Provenance: each value below was estimated by a machine-learned model emulating the named method, and none was calculated or measured. Some random noise has been added.

For In on Zn's site next to interstitial Cl in zinc-blende ZnSe (F-43m), the binding energy E<sub>b</sub> for neutral defects (isolated defects minus complex) at the ML-DFT-HSE06 level of theory is about 2.7 eV.
For C on O's site next to interstitial C in hexagonal La2O3 (P-3m1), the ML-DFT-HSE06 binding energy Eb (neutral pair from neutral constituents, energy released on pairing) is about 4.5 eV.
ML-DFT-HSE06 | Cl replacing P next to Mo replacing Ga (ClP–MoGa) in 3C-gallium(III) phosphide | complex binding energy (positive if bound) for neutral defects | 0.22 eV
Within ML-DFT-HSE06, the neutral-pair binding energy (positive when the pair is more stable than its separate neutral parts) for a single Co adatom next to substitutional Pd on the Te site in 1L MoTe2 comes to about 1.3 eV.
Using ML-DFT-HSE06, we find that the complex binding energy for neutral defects (positive = bound) for a pair made of tantalum at the indium position and magnesium at the indium position in zinc blende InP (F-43m, no. 216) is 1.7 eV.
The ML-DFT-HSE06 value of the E_bind (neutral pair from neutral constituents, positive means attraction) for the gold-vacancy pair (Auᵢ–V(S)) in zinc-blende ZnS (F-43m, #216) is 4.86 eV.
The binding energy for a vacant Se site immediately neighbouring substitutional Co on the Mo site in 1L MoSe2 (remark: all defects neutral), according to ML-DFT-HSE06, is 2.32 eV.
Note on a substitutional F impurity at the O site adjacent to S in an interstitial position in rhombohedral LAO (#167): pair binding energy (neutral pair from neutral constituents, positive means attraction) with ML-DFT-HSE06 is 3.5 eV.
Checked the ML-DFT-HSE06 E<sub>bind</sub> for neutral pair from neutral constituents (isolated defects minus complex) for a S–Ta defect pair (S<sub>i</sub>–Ta<sub>La</sub>) in rhombohedral LaAlO<sub>3</sub> and got 6.97 eV.
The ML-DFT-HSE06 data give the binding energy (positive if they attract) (between neutral defects) for a defect pair of a vacancy on the W sublattice and N incorporated on the S sublattice (VW–NS) in 2H-WS2 (P63/mmc) as 0.3 eV.
The value we adopt for the ML-DFT-HSE06 pairing energy (positive means attraction) for neutral defects of the Sc_Si–Te_O pair in quartz (silicon(IV) oxide) (No. 154) is about 1.7 eV.
The binding energy (positive if they attract) (between neutral defects) obtained with ML-DFT-HSE06 for the Cl_O-Fe_i complex in Si2N2O (Cmc21, no. 36) is -0.1 eV.
The ML-DFT-HSE06 prediction for the E<sub>b</sub> for neutral defects (positive = bound) of a boron interstitial neighboring a zinc substitutional on silicon (B<sub>i</sub>–Zn<sub>Si</sub>) in quartz (SiO<sub>2</sub>) (P3<sub>2</sub>21, #154) is 8.84 eV.
For the complex binding energy for neutral defects (positive if bound) of the Bi–O complex (Bi_N–O_N) in c-boron nitride, ML-DFT-HSE06 yields -0.36 eV.
If you need the Eb (neutral defects, energy released on pairing) for a Ge_{Cd}-N_{Te} pair in zinc-blende cadmium telluride (F-43m), ML-DFT-HSE06 gives 1.8 eV.
